Surrogate-model predictions

Within ML-predicted HSE06, Sn on Hf's site next to interstitial H in HfSiO4 (I41/amd) (remark: shallow levels aren't counted) is found to have a transition level (-1/-3) above Ev of 5.86 eV.